These calculated values have been blurred a little, so none is exact

With approximate HSE06, we obtain for Ti on Hf's site in o-HfO2 [Pca21] a (0/-1) level measured from the valence band maximum of 3.6 eV.
Calculations on a nearest-neighbor pair of substitutional zirconium on the indium sublattice and a Hf_In substitution in bixbyite In2O3 [Ia-3] with approximate HSE06 yield a binding energy (positive if they attract) (between neutral defects) of -0.37 eV.
With approximate HSE06, we obtain for As substituting for Si in the first coordination shell of C at an interstitial site in 4H-SiC a E(+2/+1) − E_VBM of 0.74 eV.
Calculations on Al on Ge's site next to a vacancy of O in quartz-type GeO2 with approximate HSE06 yield a transition level below conduction band (+1/0) of 1.68 eV.
With approximate HSE06, we obtain for sulfur at a nitrogen site beside beryllium substituting for gallium in wurtzite GaN a binding energy with the Fermi level at the valence band's top of 0.25 eV.
Calculations on the Al_Ga-Zn_Ga complex in β-Ga2O3 with approximate HSE06 yield a charge-conserving binding energy for Al_Ga(0) + Zn_Ga(+1) → Al_Ga–Zn_Ga(+1) of -0.03 eV.
With approximate HSE06, we obtain for As at a site normally held by Si as a nearest neighbour of C substituting for O in α-quartz SiO2 (remark: As_Si–C_O(+1) can rearrange into a lower defect; As_Si–C_O can rearrange into a lower defect; the host may rearrange around As_Si–C_O(+2)) a transition level above valence band (+2/+1) of 1.14 eV.
Calculations on Al on Zr's site next to La on Hf's site in HfZrO4 [Pc] (an ordered alloy) with approximate HSE06 (remark: the host may rearrange around Al_Zr–La_Hf(+1); the host may rearrange around Al_Zr–La_Hf(0)) yield a transition level above valence band (+1/0) of 0.56 eV.
With approximate HSE06, we obtain for the first-neighbour pair formed by Se substituting for S and F at a site normally held by S in 2H-MoS2 [P63/mmc] (remark: F_S–Se_S(0) has its parts in two layers; F_S–Se_S(-1) has its parts in two layers) a E(0/-1) − E_VBM of 1.3 eV.
Calculations on the Nb_Ti-H_i pair in antiferrodistortive SrTiO3 with approximate HSE06 (remark: sensitive to the host's soft mode; the perfect host can distort, which the reference lacks) yield a fixed-charge binding energy for Nb_Ti(+1) + H_i(+1) → Nb_Ti–H_i(+2) of -0.7 eV.
With approximate HSE06, we obtain for Ca on Al's site next to Ga on Al's site in wurtzite AlN a transition level below conduction band (0/-1) of 3.95 eV.
With approximate HSE06, we obtain for platinum in place of one silicon atom paired with a hydrogen interstitial in silicon a binding energy (positive if they attract) (between neutral defects) of 1.75 eV.
With approximate HSE06, we obtain for lithium on the aluminum site in α-Al2O3 (remark: the host may rearrange around Li_Al(+2); the host may rearrange around Li_Al(+1)) a distance of the +2/+1 level below the conduction band of 7.74 eV.
Calculations on the Mg_Al-Si_Al complex in rhombohedral LaAlO3 with approximate HSE06 yield a complex binding energy for total charge 0 of 0.24 eV.
Calculations on a Nb atom occupying a Zr site beside Cl substituting for O in monoclinic ZrO2 [P21/c] with approximate HSE06 (remark: the host may rearrange around Cl_O(+3)) yield a charge-conserving binding energy for Cl_O(+3) + Nb_Zr(+1) → Cl_O–Nb_Zr(+4) of -0.22 eV.
With approximate HSE06, we obtain for a vacancy on the O sublattice directly beside an empty O lattice site in rutile TiO2 [P42/mnm] (remark: sensitive to the host's soft mode; v_O–v_O(+4) may not be converged) a fixed-charge binding energy for v_O(+2) + v_O(+2) → v_O–v_O(+4) of 0.7 eV.
Calculations on H migration by the interstitial mechanism in SnO2 [P42/mnm] (rutile, charge +1) with approximate r2SCAN yield an energy barrier for diffusion (excluding formation) (along [0 0 1]) of 0.56 eV.
With approximate r2SCAN, we obtain for He on interstitial sites [0] in LiTaO3 [R3c] (rhombohedral) an energy barrier for diffusion (excluding formation) (in all three dimensions) of 1.29 eV.
Calculations on the Br interstitial, q = -1 in bulk hexagonal BN with approximate HSE06 yield a migration barrier (within the (0 0 1) plane) of 0.14 eV.
Calculations on an interstitial H atom with an interstitial H atom as its nearest neighbour in bixbyite Y2O3 with approximate HSE06 yield a binding energy of the pair in charge state 0 of 0.35 eV.
With approximate HSE06, we obtain for the nearest-neighbour pair of H at an interstitial site and an extra H atom between lattice sites in zinc-blende ZnSe a fixed-charge binding energy (q = 0) of 2.92 eV.